Estimates for ideal, clean interfaces

[surrogate r²SCAN+rVV10] OsAl2(110) grown on BeO(10-10): W_sep = 1.63 J/m²
[surrogate r²SCAN+rVV10] YbHg(110) grown on AlGaN2(100) [wurtzite (11-20)] (remark: this method failed a lab check: work of separation): W_sep = 1.61 J/m²